Surrogate-model predictions

Within estimated HSE06, the 1NN complex of a single N interstitial with La at a site normally held by Ge in rutile GeO2 is found to have a binding energy (positive if they attract) (La_Ge(-1) + N_i(-1) → La_Ge–N_i(-2)) of -0.18 eV.
Within ML-estimated r2SCAN, the Ge interstitial with charge +4 in Sc2O3 (bixbyite) is found to have a kinetic barrier to long-range diffusion of 2.09 eV.
Ag_i in charge state +2 in hexagonal La2O3 was studied in estimated r2SCAN, where its diffusion barrier equals 1.12 eV.
Li on Ti's site next to Si on Ti's site in rutile TiO2 was studied in ML-estimated HSE06, where its association energy for Li_Ti(-1) + Si_Ti(0) → Li_Ti–Si_Ti(-1) equals 0.37 eV.